Crystal & Space group & Functional & Remark & Result \\
\hline
TiCd gate on a-HfO2 & - & ML-r2SCAN & a learned potential made the glass & unrelaxed work of adhesion 2.01 J/m² \\
monoclinic NaIn4Si3Ni6N4 (201) surface & Cm, monoclinic & ML-RPBE & - & O adsorption energy (RPBE) 0.15 eV \\
cubic MgTl & Pm-3m, cubic & ML-PBEsol + SOC & - & intrinsic resistivity at 300 K 9.4 μΩ-cm \\
orthorhombic YCrSe3 (100) surface & Pnma, orthorhombic & ML-r2SCAN & - & ionisation energy 5.54 eV \\
orthorhombic NiSi2O5 & Pbcm, orthorhombic & ML-r2SCAN+U & without LO-TO splitting & highest optical phonon frequency at Γ 1207 cm⁻¹ \\
monolayer WS2 on Ir(110) & - & ML-r2SCAN+rVV10 & - & rigid work of separation 1.76 J/m² \\
triclinic CaAg16Se7S30 & P-1, triclinic & ML-r2SCAN+rVV10 & - & electron band mass 1.03 mₑ \\
SnSe2 monolayer on a Mg(0001) electrode & - & ML-r2SCAN+rVV10 & - & rigid work of separation 6.53 J/m² \\
amorphous P73B27 & - & ML-r2SCAN & a learned potential made the glass & density (d) 3.54 g cm⁻³ \\
orthorhombic NiP (110) surface & Pmmn, orthorhombic & ML-r2SCAN & - & E_vac − EF 5.11 eV \\
rhombohedral Hf3Nb3Zn2Ni4 & R-3m, rhombohedral & ML-PBEsol & - & incompressibility 169 GPa \\
rhombohedral Ga2Ni3Sn2 & R3m, rhombohedral & ML-r2SCAN & - & estimated VBM–CBM gap 0.00 eV \\